Estimates from a network trained on simulations for materials that may not exist (not calculations).

| Crystal | Symmetry | Method | Static permittivity |
|---|---|---|---|
| alpha-SrCr₂O₄ | - | ML-r2SCAN meta-GGA | 9.8 |
| Rb7In14Ag7Te29S2 | R32 | ML-r2SCAN and HSE06 | 11.2 |
| KLaW₂SO₇ | #12 | ML-r2SCAN meta-GGA | 11.0 |
| ordered CsTl₄Al₅Si₀.₅Ge₄.₅O₂₀ | #1 | ML-HSE06 hybrid DFT | 10.9 |
| MgCd2As2 | P-3m1 | ML-HSEsol | 35.2 |
| TbInO3 | R-3c | ML-r2SCANh | 24.3 |
| Ba₆Gd₂Te₃O₁₈ | #166 | ML-r2SCAN meta-GGA | 21.0 |
| Cs₂LaNpSe₄ | #164 | ML-r2SCAN and r2SCAN+rVV10 | 12.3 |
| Rb₂AgAlH₆ | #166 | ML-r2SCAN meta-GGA | 7.5 |
| Yb2WO6 | P2/c | ML-r2SCAN meta-GGA | 20.2 |
| Sr₃(BO₃)P | #194 | ML-r2SCAN meta-GGA | 11.6 |
| ordered Cd₀.₇₅Hg₀.₂₅Te | #121 | ML-HSEsol | 12.1 |
| KNaNdTaO5 | P4/nmm | ML-r2SCAN meta-GGA | 12.1 |
| Ca₂FeWO₆ | #187 | ML-r2SCAN+U and HSE06 | 24.9 |
| Be₆SiP₂S | #115 | ML-r2SCAN+rVV10 | 14.8 |
| FrNiAlF₆ | #74 | ML-r2SCAN+U and HSE06 | 6.6 |
| calcium molybdate | #63 | ML-r2SCAN meta-GGA | 7.0 |
| KHf₂Br₉ | #1 | ML-r2SCAN and r2SCAN+rVV10 | 6.52 |
| SrSnB₁₂ | #225 | ML-r2SCAN meta-GGA | 19.5 |
| Ca₄P₆ON₁₂ | #217 | ML-r2SCAN meta-GGA | 11.2 |
| BaFe₂S₄ | #70 | ML-r2SCAN and r2SCAN+rVV10 | 10.8 |
| MgNiO₂ | #166 | ML-r2SCAN meta-GGA | 10.5 |
| TlNiAlBr₆ | #2 | ML-r2SCAN and PBEsol+U | 9.2 |
| Ba₇I₂F₁₂ | #164 | ML-r2SCAN meta-GGA | 9.1 |
| Cs₃PtO₄(OH)₂·3H₂O | #15 | ML-r2SCAN meta-GGA | 7.2 |
| mercuric fluoride | #64 | ML-r2SCAN meta-GGA | 10.8 |
| Zn₅OS₄ | #82 | ML-r2SCAN meta-GGA | 9.4 |
| C₅H₁₁TiNO₆ | #9 | ML-r2SCAN+U+rVV10 and HSE06 | 5.38 |
| chalcopyrite Ga₀.₅Al₀.₅P | - | ML-r2SCAN meta-GGA | 10.4 |
| Ca3SeO6 | P21/c | ML-r2SCAN meta-GGA | 14.4 |
| barium hexafluoroplumbate | #148 | ML-r2SCAN meta-GGA | 10.1 |
| ordered Mg₀.₁₂₅Cd₀.₈₇₅O | #156 | ML-r2SCAN+U, with HSE06's ε∞ | 9.7 |